ML-r2SCAN predicts that yttrium rhodium copper phosphide (Y₂Rh₃CuP₄) (P-4m2, no. 115) has a 450 nm reflectance of 38.6 %.